These calculated values have been blurred a little, so none is exact.

The transition level above valence band (-3/-5) for P_Si in HfSiO4 (I41/amd) (remark: some electrons of P_Si(-3) may be the host's own; some electrons of P_Si(-5) may be the host's own; P_Si(-5) may not be converged), according to approximate HSE06 hybrid DFT, is 6.4 eV.
For the Ca_Ga–Mg_Ga pair in α-GaN (remark: the host may rearrange around Ca_Ga–Mg_Ga(+1)), the transition level above valence band (+1/0) expected from approximate r2SCAN meta-GGA is -0.9 eV.
[approximate HSE06 hybrid DFT] The transition level above valence band (+3/+1) for the V_O–H_i pair in wurtzite BeO (P63mc) (remark: the atom fills the vacancy) is about 1.7 eV.
[approximate r2SCAN meta-GGA] The transition level above valence band (+2/+1) for Al on Y's site next to Al on Y's site in cubic Y2O3 (Ia-3) (remark: the host may rearrange around Al_Y–Al_Y(+2)) is about -0.4 eV.
Evaluating the transition level above valence band (-1/-2) for the Sc_Hf–W_Hf pair in monoclinic HfO2 (P21/c) with approximate r2SCAN meta-GGA gives about 4.60 eV.
For the Si_Hf–V_Hf pair in monoclinic HfO2 (P21/c) (remark: the host may rearrange around Si_Hf–v_Hf(0); Si_Hf–v_Hf can rearrange into a lower defect), the transition level above valence band (0/-3) expected from approximate r2SCAN meta-GGA is 0.77 eV.
[approximate HSE06 hybrid DFT] The transition level above valence band (+1/0) for Sr on La's site next to a vacancy of Al in rhombohedral LaAlO3 (R-3c) (remark: the host may rearrange around Sr_La–v_Al(+1); a lower state of Sr_La–v_Al(+1) may be missing; the host may rearrange around Sr_La–v_Al(0)) is 0.45 eV.
The approximate HSE06 hybrid DFT transition level above valence band (+1/-1) for the F_O–O_i pair in A-type La2O3 (remark: the host may rearrange around F_O–O_i(+1); F_O–O_i(-1) has rearranged away from the named sites) is 1.97 eV.
The transition level above valence band (0/-1) that approximate PBE0 assigns to the C_O–N_O pair in alpha-quartz SiO2 (P3221) (remark: C_O–N_O(-1) has rearranged away from the named sites; C_O–N_O(-1) may not be converged) is about 5.67 eV.
